Machine-learning estimates, not calculations

## zinc-blende ZnTe, Ti_Zn substitutional defect immediately neighbouring C occupying one Te site
ML-estimated HSE06 results
remark: shallow levels aren't counted
0/-1 thermodynamic level (from VBM): 1.08 eV